Rb3Ga3SnS8 in R-3m | ML-r²SCAN+rVV10 | electron effective mass m*: 0.46 mₑ